Q: What does ML-DFT-r2SCAN give for orthorhombic Hf2PdAu3 [Pmm2, No. 25]?
A: The unscreened plasma frequency is 4.18 eV.